The Mg–Be exchange defect in orthorhombic K₂MgBeP₂ (Ibam, no. 72) (charge: 0) was studied in ML-r²SCAN, where its E_f (close antisite pair) equals 0.2 eV.

Within ML-r2SCAN+rVV10, P4̄m2 HgCdTe₂(001) [zincblende (100)]/Cmce Ba₅Sb₄(100) (remark: this method failed a lab check) is found to have a work of separation of 0.7 J/m2.